At the ML-r2SCAN+rVV10 level, Sr2SnTe2Se2 (Cmmm) shows a mean electron effective mass of 0.259 electron masses. According to ML-r2SCAN+U+rVV10, Pb2BaBr6 (Pm) has a mean electron effective mass of 0.65 electron masses. According to ML-r2SCAN+rVV10, C6H13HgNO2Se (P21) has a mean electron effective mass of 1.61 electron masses. At the ML-r2SCAN+rVV10 level, C8H8BrNO2 (P21) shows a mean electron effective mass of 6.0 electron masses.